Q: What does ML-r²SCAN give for Ru₄Ni₈Cu₃Ga₆Mg₃ (P4/mmm)?
A: The predicted band-gap energy is 0.00 eV.

Task: estimate the ML-r²SCAN+rVV10 with HSE06 band edges result for cubic Sc₂O₃ (100) with a cubic ScPt (110) overlayer (remark: this method failed a lab check).
Answer: electron barrier height 1.26 eV

Q: What does ML-HSE give for Cr₃Zr₂RbK₂SiF₂₁ (Pc)?
A: The predicted band-gap energy is 3.98 eV.

Task: estimate the ML-r²SCAN result for the dilute limit of Pt doping in iridium (Fm-3m).
Answer: heat of solution with respect to the pure elemental solute 0.26 eV

Q: What does ML-r²SCAN+rVV10 give for ordered Ba₀.₅Ca₀.₅Mg₀.₅Cd₀.₅Cl₄ (P-31c)?
A: The hole effective mass is 7.7 m0.

Task: estimate the ML-r²SCAN+rVV10 result for MoZnPbCaO₆ (Pc).
Answer: predicted band-gap energy 2.08 eV

Q: What does ML-HSE give for HgPb₂O₂Cl₂ (C2/m)?
A: The predicted band-gap energy is 3.22 eV.

Q: What does ML-r²SCAN give for LiCaSn (P-6m2)?
A: The plasma frequency is 2.62 eV.

Q: What does ML-r²SCAN give for the amorphous SiO₂/HfO₂ interface modified by an oxide layer of 75 at.% Ti and 25 at.% Eu on a cation basis (remark: a learned potential made the glass; this method failed a lab check; the HfO2 is largely crystalline)?
A: The ΔVt is -0.143 V.

Q: What does ML-r²SCAN give for MgSiSe₂O₆ (C2/c)?
A: The conduction-band effective mass is 1.61 m0.

Q: What does ML-HSE give for Be₂CuTl₂F₈ (C2)?
A: The predicted band-gap energy is 4.22 eV.

Q: What does ML-r²SCAN give for Zn₂Ba₅ (C2/c)?
A: The modulus of rigidity (G) is 5.7 GPa.

Q: What does an ML model of a learned potential give for amorphous Ti51As43Y6 oxide?
A: The volumetric mass density is 4.01 g cm⁻³.

Q: What does ML-r²SCAN+rVV10 give for Ba₈As₅Cl (I-4)?
A: The hole effective mass is 0.97 m0.

Task: estimate the ML-r²SCAN result for a GaAl₂Mg₆(11-1) slab (C2/m).
Answer: γ_surf 0.73 J/m^2

Task: estimate the ML-GGA-PBEsol result for the (120) surface of Zr3N2 (Pmn21).
Answer: work function Φ 3.09 eV

Task: estimate the ML-r²SCAN result for an IrSr₈Ba₂(110) slab (C2/m).
Answer: work function Φ 2.44 eV

Task: estimate the ML-HSE06 with spin–orbit coupling result for Si0.125Ge0.875/Si0.625Ge0.375 on Si0.75Ge0.25(001) (remark: this method failed a lab check).
Answer: VBO (Si₀.₁₂₅Ge₀.₈₇₅ − Si₀.₆₂₅Ge₀.₃₇₅) 0.53 eV

Task: estimate the ML-r²SCAN with HSE06 band edges result for a S-for-Se substitution in Th₂Se₅ (Pbcn) (at the chemical potential limit most favorable to the defect) (remark: further charges may be stable).
Answer: formation energy with the Fermi level at midgap 0.19 eV

Q: What does ML-r²SCAN+rVV10 give for F₁₂H₁₄N₄ (Pmc2₁)?
A: The compression modulus is 23.4 GPa.

Q: What does ML-HSE give for non-crystalline Ga–As–S (29 at.% Ga, 37 at.% As and 34 at.% S) (remark: a learned potential made the glass)?
A: The predicted Eg excluding tail states is 2.20 eV.

Task: estimate the ML-r²SCAN with HSE06's shift result for non-crystalline Zr₀.₃₈Lu₀.₃₂Ti₀.₃Ox (remark: a learned potential made the glass; this method failed a lab check).
Answer: predicted E_Tauc 4.41 eV

Task: estimate the ML model of a dielectric-dependent hybrid with spin–orbit coupling result for the La₀.₅Bi₀.₅Al₀.₂₅Sc₀.₇₅O₃/LaLuO₃ heterojunction (substrate: KTa₀.₇₅Nb₀.₂₅O₃(001)) (remark: this method failed a lab check).
Answer: VBO (La₀.₅Bi₀.₅Al₀.₂₅Sc₀.₇₅O₃ − LaLuO₃) 0.26 eV

Task: estimate the ML-r²SCAN result for amorphous Ga43Si16Te41 (remark: a learned potential made the glass).
Answer: static dielectric constant ε0 16.1